Values estimated by a neural network for known or invented materials (not first-principles results)

ML-DD-RSH-CAM gives a missing S atom in Cs₃O₃SV [P2₁/m] (remark: further charges may be stable) an ε(+1/0) − Ev of 3.8 eV.

ML-r2SCAN with HSE06 band edges gives Sb vacancy in Ba2InSbSe5 [Cmc21] (remark: further charges may be stable) an ε(+1/0) − Ev of 0.4 eV.

ML-DD-RSH-CAM gives a missing O atom in lanthanum niobate (LaNbO₄) [C2/c] (remark: further charges may be stable) an ε(+1/0) − Ev of 4.7 eV.

ML-hybrid DFT (HSE06) gives a S antisite on the Np site in NpS₄Sr₂ [Pbam] (remark: further charges may be stable) an ε(+1/0) − Ev of 0.6 eV.

ML-hybrid DFT (HSE06) gives a missing O atom in O₆Sr₄Tc [R-3c] (remark: further charges may be stable) an ε(+1/0) − Ev of 1.9 eV.

ML-r2SCAN with HSE06 band edges predicts that a Se atom occupying an Al lattice site in ordered In₀.₅Al₀.₅P [P-4m2] (remark: further charges may be stable) has an ε(+1/0) − Ev of 1.4 eV.

ML-hybrid DFT (HSE06) predicts that a Bi antisite on the Cu site in BiCuS₃Sr [P2₁/m] (remark: further charges may be stable) has an ε(+1/0) − Ev of 1.4 eV.

ML-r2SCAN with HSE06 band edges predicts that a F atom occupying an O lattice site in LaMgO₄Y [P4₁22] (remark: further charges may be stable) has an ε(+1/0) − Ev of 4.8 eV.

ML-r2SCAN with HSE06 band edges gives S on P's site in ZnP2 [P21/c] (remark: further charges may be stable) an ε(+1/0) − Ev of 0.6 eV.

ML-r2SCAN with HSE06 band edges predicts that a C atom occupying an O lattice site in zinc indate (ZnIn₂O₄) [Fd-3m] (remark: further charges may be stable) has an ε(+1/0) − Ev of 2.3 eV.

ML-DD-RSH-CAM predicts that a missing H atom in AgB₄H₅N₂ [P2₁/c] (remark: further charges may be stable) has an ε(+1/0) − Ev of 1.8 eV.

ML-hybrid DFT (HSE06) gives an Al atom occupying a Be lattice site in Ag₂BeS₄Sn [I-4] (remark: further charges may be stable) an ε(+1/0) − Ev of 2.1 eV.

ML-r2SCAN with HSE06 band edges predicts that a vanadium atom occupying a Ga lattice site in ordered Ga₀.₂₅Al₀.₇₅As [P-43m] (remark: further charges may be stable) has an ε(+1/0) − Ev of 0.0 eV.

ML-r2SCAN with HSE06 band edges predicts that Cl on O's site in Sr3TeO6 [P21/c] (remark: further charges may be stable) has an ε(+1/0) − Ev of 3.7 eV.

ML-hybrid DFT (HSE06) gives a Nb atom occupying a Zn lattice site in CdHg₂S₄Zn [I-42m] (remark: further charges may be stable) an ε(+1/0) − Ev of 1.5 eV.

ML-r2SCAN with HSE06 band edges gives a Si atom occupying a Ga lattice site in wurtz-stannite AgCd₂GaS₄ (remark: further charges may be stable) an ε(+1/0) − Ev of 2.2 eV.

ML-hybrid DFT (HSE06) gives an As atom occupying a Sn lattice site in zinc metastannate (ZnSnO₃) [R3c] (remark: further charges may be stable) an ε(+1/0) − Ev of 3.1 eV.

ML-hybrid DFT (HSE06) predicts that La on Hg's site in HgTe [P3221] (remark: further charges may be stable) has an ε(+1/0) − Ev of 1.0 eV.

ML-DD-RSH-CAM predicts that interstitial Te in CuInTe2 [I-42d] (remark: further charges may be stable) has an ε(+1/0) − Ev of 0.3 eV.

ML-hybrid DFT (HSE06) gives an O atom occupying a Cd lattice site in Cd₃NdP₃ [P6₃/mmc] (remark: further charges may be stable; 4f levels left out) an ε(+1/0) − Ev of 0.2 eV.

ML-hybrid DFT (HSE06) gives a F atom occupying a S lattice site in NiS₄Sc₂ [Fd-3m] (remark: further charges may be stable) an ε(+1/0) − Ev of 1.3 eV.

ML-hybrid DFT (HSE06) gives a Zr atom occupying a Sc lattice site in scandium tantalate (ScTaO₄) [Pnc2] (remark: further charges may be stable) an ε(+1/0) − Ev of 4.9 eV.

ML-DD-RSH-CAM predicts that a Nb antisite on the S site in K₃NbO₂S₂ [Fmm2] (remark: further charges may be stable) has an ε(+1/0) − Ev of 3.1 eV.

ML-hybrid DFT (HSE06) gives a missing P atom in AsIn₄PTe₃ [P2₁/c] (remark: further charges may be stable) an ε(+1/0) − Ev of 0.6 eV.

ML-r2SCAN+rVV10 with HSE06 band edges gives Cl on O's site in MoO3 [Pnma] (remark: further charges may be stable) an ε(+1/0) − Ev of 2.3 eV.

ML-r2SCAN+rVV10 with HSE06 band edges predicts that a Zr atom occupying a Ho lattice site in HoKTe₂ [R-3m] (remark: further charges may be stable; 4f levels left out) has an ε(+1/0) − Ev of 1.3 eV.

ML-r2SCAN with HSE06 band edges predicts that a N atom occupying an O lattice site in potassium lead sulfate (K₂Pb(SO₄)₂) [R-3m] (remark: further charges may be stable) has an ε(+1/0) − Ev of 1.7 eV.

ML-r2SCAN+rVV10 with HSE06 band edges predicts that In on Sn's site in BeCdSn2As4 [I-4] (remark: further charges may be stable) has an ε(+1/0) − Ev of 0.0 eV.

ML-hybrid DFT (HSE06) gives an interstitial H atom in beryllia (BeO) [P4₂/mnm] (remark: further charges may be stable) an ε(+1/0) − Ev of 5.3 eV.

ML-hybrid DFT (HSE06) predicts that a C atom occupying a N lattice site in monoclinic lithium nitridoborate (remark: further charges may be stable) has an ε(+1/0) − Ev of 0.6 eV.

ML-hybrid DFT (HSE06) predicts that a F atom occupying a Te lattice site in GeO₆Te₂ [P2₁/c] (remark: further charges may be stable) has an ε(+1/0) − Ev of 2.0 eV.

ML-hybrid DFT (HSE06) gives an Al atom occupying a Mg lattice site in trigonal magnesium antimonide (remark: further charges may be stable) an ε(+1/0) − Ev of 0.6 eV.